# Approximate values from a learned model for real and hypothetical materials

Q: What does ML-r2SCAN+rVV10 give for orthorhombic Sr2AgN (Cmcm, #63)?
A: The interband ε<sub>2</sub> at 1.5 eV is 13.

Q: What does ML-DFT-HSE06 give for Rb<sub>2</sub>Mg<sub>2</sub>UO<sub>6</sub> (C2/m)?
A: The estimated direct band gap with SOC is 3.9 eV.

Task: estimate the ML-r2SCAN+U result for TiCr(PO<sub>4</sub>)<sub>2</sub> (P2<sub>1</sub>/m) (T = 300 K).
Answer: thermal-conductivity-weighted median phonon lifetime 10 ps

Q: What does ML-DFT-r2SCAN give for BaCo<sub>3</sub>Ge<sub>2</sub> (P6<sub>3</sub>/mmc)?
A: The solar absorptance of an opaque sample is 46 %.

Task: estimate the ML-DFT-r2SCAN result for Ti3SbRuO11 (#15) (at 300 K).
Answer: thermal-conductivity-weighted median phonon lifetime 7 ps

Q: What does ML-DFT-r2SCAN give for Ag<sub>6</sub>FeZn<sub>5</sub> (Immm)?
A: The largest principal plasma frequency is 6.4 eV.

Task: estimate the ML-r2SCAN+rVV10 result for P42/mnm MgF2(100) on Pnma SrSnO3(010).
Answer: potential step due to the interface dipole 1.4 eV

Q: What does ML-r2SCAN+rVV10 give for LaPdHfS3 (P21/m)?
A: The estimated band gap with SOC is 0.0 eV.